Machine-learning estimates, not calculations

{"formula": "orthorhombic perovskite SrRuO3(010)/orthorhombic SiS2(010) interface", "xc": "ML-r2SCAN+rVV10", "remark": "this method failed a lab check: work of separation", "work of separation [J/m2]": 0.8}